{"compound": "Co6Cu7O14Tl(12-32) slab", "space_group": "R-3", "method": "ML-r2SCAN", "E_vac − E_VBM [eV]": 4.84}
{"compound": "GaO8TaZr2", "space_group": "P-1", "method": "ML-HSE06, on the structure from r2SCAN", "ion-clamped dielectric constant from the HSE06 hybrid functional": 4.56}
{"compound": "CaGa2Se4", "space_group": "Fddd", "system": "Se vacancy migration, ion charge: -2, path: the easiest", "method": "ML-r2SCAN+rVV10 on a learned potential's paths", "migration energy [eV]": 0.93}
{"compound": "ScNbO4(010) covered by TlSbTe2(10-14)", "method": "ML-r2SCAN+rVV10", "remark": "this method failed a lab check", "separation work [J/m²]": 0.42}
{"compound": "amorphous Se65Ta29Y6 oxynitride with 34% N", "method": "an ML model of a learned potential", "mass density [g/cc]": 5.14}
{"compound": "Si0.24Te0.12S0.64 glass", "method": "an ML model of a learned potential", "mass density [g/cc]": 2.22}
{"compound": "Ru(0001)/Si-terminated Mo3Si(110) interface", "method": "ML-r2SCAN+rVV10", "remark": "this method failed a lab check", "ideal work of separation (W_sep) [J/m²]": 4.50}
{"compound": "Al2Ni3Si", "space_group": "P4/mmm", "method": "ML-r2SCAN", "intraband plasma frequency [eV]": 6.30}
{"compound": "Be2N3Nb", "space_group": "P63", "method": "ML-r2SCAN", "clamped-ion permittivity ε_∞ computed with the r2SCAN functional": 6.88}
{"compound": "Al6As8K8Se4Zn3", "space_group": "R3m", "method": "ML-HSE06", "predicted band gap [eV]": 1.81}
{"compound": "B6As", "space_group": "R-3m", "system": "Nb on As's site", "method": "ML-r2SCAN with HSE06 band edges", "remark": "further charges may be stable", "acceptor ionization energy (0/-) [eV]": 2.37}
{"compound": "Fm-3m Co2MnSn(110) on P-3m1 Ta2C(0001)", "method": "ML-r2SCAN+rVV10", "remark": "this method failed a lab check", "separation work [J/m²]": 4.84}
{"compound": "B5BeZr3(10-10) slab", "space_group": "P-62m", "method": "ML-r2SCAN", "surface energy [J/m²]": 3.29}
{"compound": "AgBa5Pd2(101) slab", "space_group": "I4/mcm", "method": "an ML model of the study of adsorption in HSE06 (starting from r2SCAN's structures)", "energy of adsorption of CO from the Heyd–Scuseria–Ernzerhof (HSE06) functional [eV]": -1.30}
{"compound": "Ga2O6PSc(021) slab", "space_group": "C2/m", "method": "ML-r2SCAN", "surface energy [J/m²]": 0.68}
{"compound": "amorphous SiO2/HfO2 with a mixed-oxide dipole layer (75% Tb, 25% Ag)", "method": "ML-r2SCAN", "remark": "a learned potential made the glass; this method failed a lab check; the HfO2 is largely crystalline", "change in threshold voltage [V]": -0.702}
{"compound": "SmBS3", "space_group": "Pna21", "system": "(010) surface, from the bulk band edges", "method": "ML-r2SCAN", "remark": "4f levels left out", "E_vac − E_VBM [eV]": 6.58}
{"compound": "HfNiAs", "space_group": "C2221", "method": "ML-r2SCAN", "predicted band gap [eV]": 0.00}
{"compound": "Ba2FeNpO6", "space_group": "Fm-3m", "method": "ML-HSE06", "optical dielectric constant": 4.79}
{"compound": "Ca0.5Pb0.5TiO3/CaTiO3 interface (substrate: SrTiO3(001))", "method": "an ML model of a dielectric-dependent hybrid + SOC", "remark": "this method failed a lab check", "hole barrier from Ca0.5Pb0.5TiO3 into CaTiO3 [eV]": 1.35}
{"compound": "amorphous Ta0.9Sr0.1O2.35 on 4H-SiC", "method": "ML-r2SCAN with hybrid band edges", "remark": "a learned potential made the glass; this method failed a lab check", "conduction band discontinuity (Ta0.9Sr0.1O2.35 minus 4H-SiC) [eV]": 0.34}
{"compound": "C3Ga3ScTi2Zr3", "space_group": "Cmc21", "system": "neutral V_C, in the carbon-rich limit", "method": "ML-r2SCAN", "energy of formation [eV]": 3.15}
{"compound": "O12Pb3Te2Zn3", "space_group": "Ia-3d", "system": "Pb_Zn, at the defect's most favorable μ limit", "method": "ML-r2SCAN with HSE06 band edges", "remark": "further charges may be stable", "defect formation energy at mid-gap [eV]": 1.16}
{"compound": "tetragonal CaTiO3(100) contacted by NiSi2(111), lattice match 2", "method": "ML-r2SCAN+rVV10 with HSE06 band edges", "remark": "this method failed a lab check", "electron injection barrier [eV]": 0.21}